Machine-learning estimates for materials that may not exist (not first-principles results).

ML-DFT (r2SCAN) predicts that double perovskite Sr2HoSbO6 has a hole density of states mass of 8.4 m_e.
ML-r2SCAN+U gives ZnNiSi2O6 in P2_1/c a hole density of states mass of 8.3 m_e.
ML-r2SCAN+U gives CaPbFeNbO6 in R3 a hole density of states mass of 3.35 m_e.
ML-r2SCAN+rVV10 gives C13H11FO3 in P2_12_12_1 a hole density of states mass of 10.9 m_e.
ML-r2SCAN+rVV10 predicts that C21H13ClO in P-1 has a hole density of states mass of 6.9 m_e.
ML-r2SCAN+rVV10 predicts that Hg2TiO4 in Fddd has a hole density of states mass of 3.70 m_e.
ML-DFT (r2SCAN) gives RbLu2Ga2AuS7 in I-42m a hole density of states mass of 2.94 m_e.
ML-r2SCAN+rVV10 predicts that ZnCd3Hg2Te4S2 in Cmc2_1 has a hole density of states mass of 0.95 m_e.
ML-r2SCAN+rVV10 predicts that GaSn(C2O4)F in P2_1/c has a hole density of states mass of 3.81 m_e.
ML-r2SCAN+U predicts that CaV8O16 in P-1 has a hole density of states mass of 4.7 m_e.
ML-DFT (r2SCAN) predicts that Ca5Li2N4 in P4/ncc has a hole density of states mass of 8.4 m_e.
ML-r2SCAN+rVV10 predicts that Ag5RuCl8 in I-4m2 has a hole density of states mass of 4.0 m_e.